{"formula": "Pr2Ga3", "sg": "Cmce", "case": "(131) surface", "xc": "ML-r2SCAN", "WF [eV]": 3.46}
{"formula": "BaLaPd2Sb2", "sg": "P-3m1", "case": "(10-10) surface", "xc": "ML-r2SCAN", "adsorption energy of NH3 calculated with the r²SCAN functional [eV]": -0.91}
{"formula": "K0.5Ag0.5TaO3–NaSbO3 heterointerface, (001) orientation, at the in-plane lattice constant of SrTiO3", "xc": "an ML model of a dielectric-dependent hybrid+SOC", "remark": "this method failed a lab check", "ΔE_c (NaSbO3 relative to K0.5Ag0.5TaO3) [eV]": -1.17}
{"formula": "S5Co4", "sg": "C2/m", "xc": "ML-r2SCAN", "shear modulus of elasticity [GPa]": 64}
{"formula": "La8AgHg7RhAu5", "sg": "P2/m", "xc": "ML-r2SCAN", "free-carrier plasma frequency [eV]": 2.87}
{"formula": "Mg2Hf3Zr2O12", "sg": "P-1", "xc": "ML-HSE06", "predicted bandgap [eV]": 5.88}
{"formula": "Ti5As3", "sg": "P63/mcm", "xc": "ML-r2SCAN, from the Fermi surface", "⟨ħω_p⟩ [eV]": 2.41}
{"formula": "ordered Mg0.6Hg0.4S", "sg": "I-4m2", "xc": "ML-r2SCAN+rVV10", "shear modulus of elasticity [GPa]": 17.0}
{"formula": "largely disordered Al3Ru on amorphous HfO2", "xc": "ML-r2SCAN", "remark": "a learned potential made the glass; this method failed a lab check", "gate electrode EWF [eV]": 3.50}
{"formula": "interface between amorphous Sn0.9Si0.1O2 and Ga2AsP", "xc": "ML-r2SCAN with hybrid band edges", "remark": "a learned potential made the glass; this method failed a lab check", "ΔE_c (barrier for electrons) [eV]": -1.39}
{"formula": "RhSn2 on Si(110)", "xc": "ML-r2SCAN with HSE06 band edges", "remark": "this method failed a lab check", "n-type Schottky barrier height [eV]": 0.64}
{"formula": "Ir10Rh3Au5", "sg": "P-1", "case": "(001)-oriented surface", "xc": "ML-r2SCAN", "E_ads(N) from r2SCAN [eV]": 2.38}
{"formula": "W", "sg": "Im-3m", "case": "dilute Pt solute", "xc": "ML-r2SCAN", "heat of solution with respect to the pure elemental solute [eV]": 0.93}
{"formula": "NaPtGa2", "sg": "Cmcm", "xc": "ML-PBEsol+SOC", "electrical resistivity at 300 K [micro-ohm cm]": 19.4}
{"formula": "RbSc2ThS2", "sg": "P-3m1", "xc": "ML-r2SCAN", "compression modulus [GPa]": 49.4}
{"formula": "ThMgNi", "sg": "Imma", "case": "(010) surface", "xc": "ML-r2SCAN", "WF [eV]": 3.28}
{"formula": "hexagonal MoTe2(0001) on top of orthorhombic LaYO3(001), fit 2", "xc": "ML-r2SCAN+rVV10 with HSE06 band edges", "ΔE_v (MoTe2 relative to LaYO3) [eV]": 0.90}
{"formula": "Si0.5625Ge0.4375/Si0.625Ge0.375 on Si0.75Ge0.25(001)", "xc": "ML-HSE06+SOC", "remark": "this method failed a lab check", "ΔE_c (Si0.625Ge0.375 relative to Si0.5625Ge0.4375) [eV]": -0.03}
{"formula": "VMn6Ge", "sg": "P4/mmm", "case": "(001) surface", "xc": "an ML model of the study of adsorption in HSE06+D4 (starting from r2SCAN's structures)", "ΔE_O* (HSE06+D4) [eV]": -1.61}
{"formula": "TaW2C3", "sg": "P6_3/mmc", "xc": "ML-r2SCAN", "electrical resistivity at 300 K [micro-ohm cm]": 26.9}
{"formula": "inverse spinel dicadmium stannate", "sg": "P4_122", "case": "substitutional In on the Cd site (In_Cd)", "xc": "ML-r2SCAN with HSE06 band edges", "remark": "further charges may be stable", "transition level ε(+1/0) measured from the VBM [eV]": 2.27}
{"formula": "1L ZrNCl on a Cu(111) electrode", "xc": "ML-r2SCAN+rVV10", "work of adhesion W_adh for rigid separation [J/m2]": 0.37}
{"formula": "SrSn0.5Ti0.5O3–Sr0.5Ca0.5TiO3 heterointerface, (001) orientation, at the in-plane lattice constant of BaTiO3", "xc": "an ML model of a dielectric-dependent hybrid+SOC", "remark": "this method failed a lab check", "ΔE_v (SrSn0.5Ti0.5O3 relative to Sr0.5Ca0.5TiO3) [eV]": -0.54}
{"formula": "Si44H32", "sg": "I23", "xc": "ML-r2SCAN+rVV10", "effective mass of electrons [m_0]": 0.76}
{"formula": "CuScHf2N4", "sg": "Cmmm", "xc": "ML-r2SCAN", "predicted bandgap [eV]": 0.34}
{"formula": "BaBeO2", "sg": "I-42d", "xc": "ML-r2SCAN", "ε_elec from r2SCAN": 3.77}
{"formula": "a-In0.77Sn0.13Ge0.1Ox", "xc": "ML-r2SCAN+rVV10", "remark": "a learned potential made the glass", "elastic modulus [GPa]": 108}
{"formula": "CePu4Co3", "sg": "P4/mbm", "xc": "ML-r2SCAN", "E_f [eV per atom]": -0.01}
{"formula": "Ba4InN", "sg": "Cmcm", "case": "interchange of one Ba atom and one In atom, charge: 0", "xc": "ML-r2SCAN", "site-exchange energy for two neighboring atoms [eV]": 1.92}
{"formula": "ordered BeTe0.8Se0.2", "sg": "Imm2", "xc": "ML-r2SCAN+rVV10", "directionally averaged lattice thermal conductivity κ_l at 300 K for a monoisotopic composition (Peierls–Boltzmann equation, r2SCAN) [W m-1 K-1]": 61}
{"formula": "Au on ZnTe(110)", "xc": "ML-r2SCAN", "interface energy E_int [J/m2]": 0.72}